Calculated results with some random noise added

Calculations on the Ti-vacancy pair (Ti_Hf–V_Si) in HfSiO4 (I41/amd, tetragonal) with approximate HSE06 (remark: the host may rearrange around Ti_Hf–v_Si(+1); a lower state of Ti_Hf–v_Si(+1) may be missing; Ti_Hf–v_Si can rearrange into a lower defect; v_Si(0) can rearrange into a lower defect; v_Si can rearrange into a lower defect) yield a pairing energy ((Ti_Hf-V_Si)[1+] from Ti_Hf[1+] + V_Si[0], positive if bound) of 3.17 eV.
Calculations on As on the In site in InP with approximate HSE06 yield a (1+/0) level relative to the valence band maximum of 0.67 eV.